## ML MoS$_2$–a-Al$_{0.9}$Ca$_{0.1}$O$_{1.45}$ interface
ML-r2SCAN with hybrid band edges results
remark: a learned potential made the glass; this method failed a lab check
conduction band discontinuity (Al$_{0.9}$Ca$_{0.1}$O$_{1.45}$ minus MoS$_2$): 2.51 eV

## GaN–a-Hf$_{0.7}$Nb$_{0.3}$O$_{1.84}$N$_{0.2}$ interface
ML-r2SCAN with hybrid band edges results
remark: a learned potential made the glass; this method failed a lab check
conduction band discontinuity (Hf$_{0.7}$Nb$_{0.3}$O$_{1.84}$N$_{0.2}$ minus GaN): 0.95 eV

## F-43m CdTe(111)B on R-3m RbLaO2(10-14)
ML-r2SCAN+rVV10 results
remark: this method failed a lab check
interface separation energy: 0.67 J m-2

## InSb$_{0.125}$As$_{0.875}$/GaAs heterostructure (substrate: In$_{0.375}$Al$_{0.625}$As(001))
ML-HSE06 + spin-orbit coupling results
remark: this method failed a lab check
conduction band step from InAs$_{0.875}$Sb$_{0.125}$ to GaAs: 0.43 eV

## K$_2$Pt (110)/tetragonal BaTiO$_3$ (100)
ML-r2SCAN+rVV10 results
remark: this method failed a lab check
interface separation energy: 1.23 J m-2

## hexagonal Zr [P6/mmm], dilute Sn dopant
ML-r2SCAN results
heat of solution with respect to the pure elemental solute: -1.23 eV

## CaAg2Ac2 [Pnma]
ML-HSE06 results
predicted E$_{gap}$: 0.00 eV

## KMgF$_3$ (110)/orthorhombic CsPbBr$_3$ (010) interface
ML-r2SCAN+rVV10 with HSE06 band edges results
valence band step from CsPbBr$_3$ to KMgF$_3$: -4.83 eV